Machine-learning estimates, not calculations

## film of LaCd(111) on ZrNi₃(0001)
ML-estimated r2SCAN+rVV10 results
W_sep: 3.27 J/m2

## film of sodium(110) on lithium antimonide (110)
ML-estimated r2SCAN+rVV10 results
remark: this method failed a lab check: work of separation
W_sep: 0.59 J/m2

## Fm-3m YH2(110) on P6/mmm LaGa2(10-11)
ML-estimated r2SCAN+rVV10 results
W_sep: 1.44 J/m2

## Nb(110) on TaN-ended Ta2N(11−21) (ε-Fe2N structure)
ML-estimated r2SCAN+rVV10 results
remark: this method has passed no lab check, and failed one on pairs that react
W_sep: 4.24 J/m2

## film of indium(110) on LaCd(100)
ML-estimated r2SCAN+rVV10 results
W_sep: 2.01 J/m2

## film of NbAu₂(101̄0) on rubidium oxide (100)
ML-estimated r2SCAN+rVV10 results
remark: this method failed a lab check: work of separation
W_sep: 0.81 J/m2

## film of MgPd(110) on strontium titanate (110)
ML-estimated r2SCAN+rVV10 results
remark: this method failed a lab check: work of separation
W_sep: 1.34 J/m2

## iridium(111)–S-terminated Ti₂SC(0001) interface
ML-estimated r2SCAN+rVV10 results
remark: this method has passed no lab check, and failed one on pairs that react
W_sep: 1.88 J/m2

## film of PrPt₂(110) on NbRu(101)
ML-estimated r2SCAN+rVV10 results
W_sep: 3.68 J/m2

## Pm-3m Ni3Si(110) on P-3m1 SrMg2Bi2(0001)
ML-estimated r2SCAN+rVV10 results
remark: this method failed a lab check: work of separation
W_sep: 2.26 J/m2

## iron(110)–tungsten disilicide (101) interface
ML-estimated r2SCAN+rVV10 results
remark: this method has passed no lab check, and failed one on pairs that react
W_sep: 4.29 J/m2

## film of cesium sulfide (100) on lead metaantimonate (101̄2)
ML-estimated r2SCAN+rVV10 results
W_sep: 1.08 J/m2

## film of gallium arsenide (110) on SrMg₂Sb₂(0001)
ML-estimated r2SCAN+rVV10 results
W_sep: 0.69 J/m2

## film of platinum(110) on ScPt(111)
ML-estimated r2SCAN+rVV10 results
W_sep: 5.22 J/m2

## film of magnesium stannide (110) on magnesium aluminate (110)
ML-estimated r2SCAN+rVV10 results
W_sep: 1.15 J/m2

## film of Cu₃Al(100) on barium trisulfide (100)
ML-estimated r2SCAN+rVV10 results
remark: this method failed a lab check: work of separation
W_sep: 1.54 J/m2